Surrogate-model predictions

ML-predicted HSE06 predicts that a vacant hafnium site paired with a vacant hafnium site in monoclinic HfO2 (remark: shallow levels aren't counted) has a position of the 0/-2 level above the VBM of 1.73 eV.